Values estimated by a neural network for known or invented materials (not first-principles results)

ML-r²SCAN+rVV10 with HSE06 band edges run on P63/mcm Nb5N6(10-10) on Pnma BaCeO3(010) (remark: this method failed a lab check) finished: Schottky barrier to the conduction band = 0.70 eV
ML-r²SCAN run on Pt3Zr electrode on ZrO2, with 4.5 interfacial O atoms per nm² (remark: a learned potential made the glass; this method failed a lab check) finished: effective workfunction Φ_eff = 4.87 eV
ML-r²SCAN with HSE06's shift run on a-Si0.71Zr0.29O2 (remark: a learned potential made the glass; this method failed a lab check) finished: estimated band gap energy by the Tauc method = 5.89 eV
ML-r²SCAN+rVV10 with HSE06 band edges run on Ir3Si(001) contact to Mg2GeO4(110) (remark: this method failed a lab check) finished: Schottky barrier to the conduction band = 1.81 eV
ML-RPBE run on Sn2Zr2O(100) [P4/mmm] finished: ΔE_ads(CO) at the RPBE level = -1.31 eV
ML-r²SCAN+rVV10 run on cubic BN(100) with a Pd3Sn(100) overlayer (remark: this method failed a lab check) finished: work of separation per unit area = 2.85 J/m²
ML-r²SCAN with HSE06's shift run on a-Si0.62Sb0.17S0.21 (remark: a learned potential made the glass; this method failed a lab check) finished: estimated band gap energy by the Tauc method = 1.05 eV
ML-r²SCAN+rVV10 run on amorphous Ni68Zn19In13 oxide (remark: a learned potential made the glass) finished: Young's modulus = 102 GPa
ML-r²SCAN+U run on Li2Mn3TiO8 [C2/m] finished: shear modulus = 62 GPa
ML-r²SCAN run on amorphous Zn62Sn38 oxide (remark: a learned potential made the glass) finished: zero-frequency dielectric constant = 14.4
ML-r²SCAN run on BiSc3Ge12Se18 [C2], neutral vacancy on the Sc sublattice (V_{Sc}), Sc-rich conditions finished: defect formation energy = 5.14 eV
ML-r²SCAN run on UMo2O9 [P-1] (remark: without LO-TO splitting) finished: ω_max(Γ) = 1023 cm⁻¹
ML-r²SCAN+rVV10 run on AlN(11-20) with a NbP(001) overlayer (remark: this method failed a lab check) finished: work of separation per unit area = 2.77 J/m²
ML-r²SCANh run on ordered MnHg0.5Zn0.5S2 [I-42m] finished: ΔHf = -0.91 eV per atom
ML-r²SCAN run on ordered Cd0.125Zn1.875SiO4 [P1] finished: ΔHf = -2.24 eV per atom
ML-r²SCAN run on CsBa5Ru2H12OF [P4/m] finished: estimated Eg = 2.37 eV